Machine-learning estimates, not calculations

* Al(100)/AuZn(100) interface: ML-r2SCAN+rVV10 work of separation per unit area 2.46 J m⁻²